formula & space group & system & functional & remark & result \\
\hline
Fe1 In3 O6 & R-3, no. 148 & Ni$_{\mathrm{i}}$ & an ML model of the study of a defect (r2SCAN, against HSE06's band edges, with one trapped carrier's self-interaction removed) & further charges may be stable & defect's formation energy in mid-gap, under the growth that favours it 0.34 eV \\
SrCa8Ga2 & C2/m & - & ML-r²SCAN & - & plasma frequency 1.81 eV \\
K3Sc3TeSe5 & P21/m & neutral Se vacancy, Se-rich & ML-r²SCAN & - & defect formation energy 4.25 eV \\
In4 Mg1 P4 Te1 & P1, no. 1 & Mg$_{\mathrm{In}}$, in the growth that favours it most & ML-r2SCAN with HSE06 band edges & further charges may be stable & formation energy with Fermi level in mid gap 0.53 eV \\
In1 Ir1 Sn4 & P4/mmm, no. 123 & - & ML-r²SCAN & - & plasma frequency 5.10 eV \\
Mo6 N8 Rb3 & P6$_1$22, no. 178 & - & ML-HSE06 & - & estimated band gap 0.00 eV \\
amorphous SiO2/HfO2 with an oxide layer of 50% Sc and 50% Ti & - & - & ML-r²SCAN & a learned potential made the glass; this method failed a lab check; the HfO2 is largely crystalline & threshold shift -0.070 V \\
amorphous Ge37S43Se20 & - & - & ML-r²SCAN & a learned potential made the glass & static dielectric constant 8.5 \\
Cu1 In1 Ni3 Pd7 & Imm2, no. 44 & - & ML-PBEsol & - & energy of formation -0.10 eV per atom \\
β-Al$_{1.5}$In$_{0.5}$O$_3$/β-AlIn$_{0.5}$Ga$_{0.5}$O$_3$ interface (substrate: β-Ga$_2$O$_3$(−201)) & - & - & an ML model of a dielectric-dependent hybrid + spin-orbit coupling & this method failed a lab check & electron barrier from the first layer into the second -0.71 eV \\
NbN(10-10) [P-6m2] with a PtSi(100) [Pnma] overlayer & - & - & ML-r2SCAN+rVV10 & this method failed a lab check & work of separation 2.18 J/m² \\
amorphous tungsten tin oxide (W$_{0.62}$Sn$_{0.38}$O$_{2.62}$) & - & - & ML-r2SCAN+rVV10 & a learned potential made the glass & density 5.90 g/cm³ \\